{"formula": "amorphous Si68Zr19Y13", "xc": "ML-r2SCAN", "remark": "a learned potential made the glass", "E_form [eV atom⁻¹]": -0.32}
{"formula": "Ti2VBC2", "sg": "I4mm", "xc": "ML-r2SCAN", "formation enthalpy [eV atom⁻¹]": -0.85}
{"formula": "amorphous zirconia covered by calcium monosilicide, with 4.5 O/nm² at the interface", "xc": "ML-r2SCAN", "remark": "a learned potential made the glass; this method failed a lab check", "metal gate effective work function [eV]": 3.57}
{"formula": "(112̄1)-oriented Hf₃ScNbAg₂₇Sn₃Ir surface", "sg": "P3", "xc": "ML-r2SCAN", "γ_surf [J/m²]": 1.08}
{"formula": "Cu3Au-type VIr₃ (110) with a hexagonal tungsten carbide (101̄0) overlayer", "xc": "ML-r2SCAN+rVV10", "remark": "this method failed a lab check", "ideal work of separation (W_sep) [J/m²]": 5.34}
{"formula": "Sr₂As₂P₃Au", "sg": "Pnma", "case": "neutral Au vacancy, in the gold-rich limit", "xc": "ML-r2SCAN", "defect formation energy [eV]": 0.90}
{"formula": "amorphous Ti0.7Al0.3O1.59N0.18 on GaN", "xc": "ML-r2SCAN with hybrid band edges", "remark": "a learned potential made the glass; this method failed a lab check", "Ec(Ti₀.₇Al₀.₃O₁.₅₉N₀.₁₈) - Ec(GaN) [eV]": 0.73}
{"formula": "BaLaCuTe₃", "sg": "Pnma", "xc": "ML-r2SCAN", "hole mass [m_e]": 0.84}
{"formula": "NiCr2TiS6", "sg": "R3", "xc": "ML-r2SCAN+U", "average electron effective mass [m_e]": 2.27}
{"formula": "Mg2Pt5Ga", "sg": "Pbam", "case": "(010) surface", "xc": "ML-r2SCAN", "work function [eV]": 4.58}
{"formula": "glassy Al-La-Hf-O-N (cation ratio Al:La:Hf = 72:19:9, N/(N+O) = 0.45)", "xc": "ML-r2SCAN+rVV10", "remark": "a learned potential made the glass", "E_form [eV atom⁻¹]": -2.46}
{"formula": "tetragonal Nb₅Se₄ (110) with a tetragonal Ir₃Si (101) overlayer", "xc": "ML-r2SCAN+rVV10", "remark": "this method failed a lab check", "ideal work of separation (W_sep) [J/m²]": 2.34}
{"formula": "β-Al₀.₇₅In₀.₅Ga₀.₇₅O₃/β-Al₁.₅In₀.₂₅Ga₀.₂₅O₃ heterojunction, pseudomorphic on β-Al₁.₂₅In₀.₂₅Ga₀.₅O₃(001)", "xc": "an ML model of a dielectric-dependent hybrid+SOC", "remark": "this method failed a lab check", "Ec(β-Al₁.₅In₀.₂₅Ga₀.₂₅O₃) - Ec(β-Al₀.₇₅In₀.₅Ga₀.₇₅O₃) [eV]": 0.89}
{"formula": "BaNa₃Ta₂Ag₃PtS₁₀", "sg": "C2/c", "xc": "ML-r2SCAN+rVV10", "hole mass [m_e]": 2.09}
{"formula": "GeClO₃", "sg": "C2/c", "xc": "ML-r2SCANh", "low-frequency dielectric constant": 6.39}
{"formula": "monolayer ZrS3 on Ru(0001)", "xc": "ML-r2SCAN+rVV10", "unrelaxed work of adhesion [J/m²]": 2.99}